C28H24N8O10Cd (P-1) was studied in ML-r2SCAN+rVV10 shifted to the HSE06 gap, where its refractive-index anisotropy at 589 nm equals 0.6.
orthorhombic Sn4OSe3 (Pmn21, orthorhombic) was studied in ML-r2SCAN+rVV10 shifted to the HSE06 gap, where its refractive-index anisotropy at 589 nm equals 0.8.
C11H20N2O (P21) was studied in ML-r2SCAN+rVV10 shifted to the HSE06 gap, where its refractive-index anisotropy at 589 nm equals 0.07.
Within ML-r2SCAN+rVV10 shifted to the HSE06 gap, tetragonal Li2Ag2TiSe4 (P4/mmm, tetragonal) is found to have a refractive-index anisotropy at 589 nm of 0.11.
Within ML-r2SCAN+rVV10 shifted to the HSE06 gap, monoclinic BiPaSe4 (P2/m, monoclinic) is found to have a refractive-index anisotropy at 589 nm of 0.7.
Ca3Y2TiO8 (P21) was studied in ML-r2SCAN shifted to the HSE06 gap, where its refractive-index anisotropy at 589 nm equals 0.04.
tetragonal RbB2Ti2NbO10 (P4mm, tetragonal) was studied in ML-r2SCAN shifted to the HSE06 gap, where its refractive-index anisotropy at 589 nm equals 0.05.
Within ML-r2SCAN shifted to the HSE06 gap, rhombohedral Ba3SrMg2Te2O12 (R3m, rhombohedral) is found to have a refractive-index anisotropy at 589 nm of 0.006.
GaCrWO6 (P42nm) was studied in ML-r2SCAN+U shifted to the HSE06 gap, where its refractive-index anisotropy at 589 nm equals 0.10.
Within ML-r2SCAN+rVV10 shifted to the HSE06 gap, tetragonal Sr2CaP6O12 (I4/mmm, tetragonal) is found to have a refractive-index anisotropy at 589 nm of 0.11.
cuspidine (Ca4Si2O7F2) was studied in ML-r2SCAN shifted to the HSE06 gap, where its refractive-index anisotropy at 589 nm equals 0.012.
Co3(BO3)2 (P32) was studied in ML-r2SCAN+U shifted to the HSE06 gap, where its refractive-index anisotropy at 589 nm equals 0.03.
trigonal LuNHI (P3m1, trigonal) was studied in an ML model of an independent-particle absorption spectrum (r2SCAN, shifted to HSE06's gap), where its refractive-index anisotropy at 589 nm equals 0.05.
Within an ML model of an independent-particle absorption spectrum (r2SCAN, shifted to HSE06's gap), orthorhombic ZnSnS2 (Pbca, orthorhombic) is found to have a refractive-index anisotropy at 589 nm of 0.17.
Within ML-r2SCAN+rVV10 shifted to the HSE06 gap, Sc2SeS2 (P-3m1) is found to have a refractive-index anisotropy at 589 nm of 0.15.
orthorhombic Rb2SrCdBi2 (Pmc21, orthorhombic) was studied in ML-r2SCAN+rVV10 shifted to the HSE06 gap, where its refractive-index anisotropy at 589 nm equals 0.4.